Estimates, from a fitted model

Columns: ML-estimated a lattice parameter [angstroms]; ML-estimated highest phonon frequency [cm⁻¹]
hexagonal LiCeF4 (P-6) = 6.017, 490
CuRh2Se1.1Te2.9 (P-3m1) = 6.263, 230
cubic SPtCu4 (F-43m) = 5.940, 330
cubic Ce3AlBr3 (I4_132) = 11.74, 250
tetragonal Hf5Ru3 (I4/mcm) = 6.31, 220
cubic Lu1.64Ce0.01Ni21B6 (Fm-3m) = 10.96, 600
cubic Rh0.987Cd0.013Se (Fm-3m) = 6.138, 220
tetragonal Tb2PBr3 (I4_1/a) = 5.925, 270
cubic Cs2MnBr6 (Fm-3m) = 10.15, 240
hexagonal Ba6In2Se10 (P-62c) = 10.59, 230
cubic Na3AlN2 (Ia-3) = 7.14, 670
cubic KIn2Te3I (F-43m) = 9.57, 200
Sr4NbAlO (I4mm) = 7.07, 360
rhombohedral Sc2GeI2 (R-3m) = 4.008, 280
tetragonal Te2Y2In (P4/mbm) = 8.23, 190
tetragonal NaBa2ErTi4O12 (I4/mcm) = 5.335, 830
hexagonal SeFe2 (P6_3/mmc) = 3.762, 280
hexagonal Yb0.07Ca0.93Pd2Al3 (P6/mmm) = 8.68, 380
Nd26Ru8Pb9 (P4/mbm) = 10.17, 170
hexagonal TaTlSi3O9 (P-6c2) = 6.66, 1200
tetragonal Ba13Sn8Ge6As22 (I-42m) = 9.18, 260
cubic Li2Ca2S3O12 (P2_13) = 8.66, 1200
hexagonal AgCr4Li7O16 (P6_3mc) = 8.71, 970
hexagonal Tl0.02La0.98H0.92I2 (P6_3/mmc) = 4.462, 780
MnMg (Fm-3m) = 4.664, 280
tetragonal GdAl8GePt4 (I4/mmm) = 7.09, 400
cubic CuSiAg2 (Fm-3m) = 5.643, 280
tetragonal CaW0.58Mo0.42O4 (I4_1/a) = 5.280, 920
DyZr2Ag (Fm-3m) = 5.019, 170
cubic Pd2MnGa (Fm-3m) = 6.064, 200
tetragonal Nb0.69P0.31BO4 (I4_1/amd) = 7.64, 1300
hexagonal Zr2Ga0.1Sn0.9C (P6_3/mmc) = 3.344, 550